Values estimated by a neural network for known or invented materials (not first-principles results).

ML-r2SCAN and r2SCAN+rVV10 gives monoclinic ZnCd3In6Ga2S16 [Cc] a high-frequency dielectric constant of 5.67.